Machine-learning estimates, not calculations

[ML-estimated r²SCAN+rVV10] cubic VN(100)/body-centered cubic Na(110) interface: interfacial work of separation = 0.73 J m-2
[ML-estimated r²SCAN+rVV10] orthorhombic Mo2C(111)/β-Ta2N(10-10) interface: interfacial work of separation = 4.67 J m-2
[ML-estimated r²SCAN+rVV10] P63/mmc Cd(10-10) on 6H SiC(0001)B (remark: this method failed a lab check: work of separation): interfacial work of separation = 2.32 J m-2
[ML-estimated r²SCAN+rVV10] cubic Mo3Ge(100)/cubic HoTe(100) interface: interfacial work of separation = 2.04 J m-2